Machine-learning estimates, not calculations

YIr2 (110) [Fd-3m]/Cu2O (110) [Pn-3m] interface by surrogate r2SCAN+rVV10 (remark: this method failed a lab check: work of separation) -> work of separation 3.11 J m⁻²
Pnnm CrB4(101) on I-42d CaGeN2(001) by surrogate r2SCAN+rVV10 (remark: this method failed a lab check: work of separation) -> work of separation 3.1 J m⁻²